# Machine-learning estimates for known or invented materials

LaAgW2O8 (C2/m) was studied in ML-HSE, where its clamped-ion dielectric permittivity ε(∞) equals 4.10.

Within ML-HSE, Sr3Nb4O8Te (P21/m) is found to have a clamped-ion dielectric permittivity ε(∞) of 6.93.

Within ML-r²SCAN, La2Pd3O8S2 (Pnnm) is found to have a clamped-ion dielectric permittivity ε(∞) of 5.30.

Bi2S3 (R-3m) was studied in ML-r²SCAN and r²SCAN+rVV10, where its clamped-ion dielectric permittivity ε(∞) equals 11.9.

Within ML-r²SCAN, TlPO3 (P21/c) is found to have a clamped-ion dielectric permittivity ε(∞) of 3.20.

CaZnTe2 (I-42d) was studied in ML-r²SCANh, where its clamped-ion dielectric permittivity ε(∞) equals 5.38.

KBaYWO6 (P1) was studied in ML-HSE06, on the structure from r²SCAN, where its ion-clamped dielectric constant from the HSE06 hybrid functional equals 4.05.

Cs6Sc3CuCl16 (P1) was studied in ML-HSE, where its clamped-ion dielectric permittivity ε(∞) equals 2.80.

Within ML-r²SCAN and r²SCAN+rVV10, chalcopyrite MgGeSb2 is found to have a clamped-ion dielectric permittivity ε(∞) of 13.0.

Within ML-HSE, Al6Zn7Te3Se7S6 (P-4m2) is found to have a clamped-ion dielectric permittivity ε(∞) of 5.64.

In7AlP8 (F-43m) was studied in ML-r²SCAN, where its electronic contribution to the dielectric constant from r2SCAN equals 9.2.

BaRaErClO3 (P21/c) was studied in ML-r²SCAN+U and HSE06, where its clamped-ion dielectric permittivity ε(∞) equals 3.58.

Within ML-HSE, SiAs4Se8 (P1) is found to have a clamped-ion dielectric permittivity ε(∞) of 7.97.

BaSrCo2O6 (P-6m2) was studied in ML-HSE, where its clamped-ion dielectric permittivity ε(∞) equals 5.11.

Mg4Si3GeN8 (C2) was studied in ML-r²SCAN, where its electronic contribution to the dielectric constant from r2SCAN equals 4.27.

AgSnCl3 (R3c) was studied in ML-r²SCAN, where its clamped-ion dielectric permittivity ε(∞) equals 3.97.

Within ML-HSE, SrY2Ta2O9 (I4/mmm) is found to have a clamped-ion dielectric permittivity ε(∞) of 4.16.

Within ML-HSE, BaCa2Sc4Zn3N8 (I4mm) is found to have a clamped-ion dielectric permittivity ε(∞) of 6.39.

Rb3RhO3 (C2/m) was studied in ML-r²SCAN+U and HSE06, where its clamped-ion dielectric permittivity ε(∞) equals 3.29.

ZnGa2GeN4 (I-42m) was studied in ML-HSE, where its clamped-ion dielectric permittivity ε(∞) equals 5.25.

Within ML-r²SCAN, LiGa4O5(OH)3 (R3m) is found to have a clamped-ion dielectric permittivity ε(∞) of 3.35.

Ca2MnPuO6 (R-3) was studied in ML-HSE, where its clamped-ion dielectric permittivity ε(∞) equals 5.71.

RbGeBr3 (R-3m) was studied in ML-HSE, where its clamped-ion dielectric permittivity ε(∞) equals 4.49.

Within ML-r²SCAN, Na8Li4O9 (Pnnm) is found to have a clamped-ion dielectric permittivity ε(∞) of 2.64.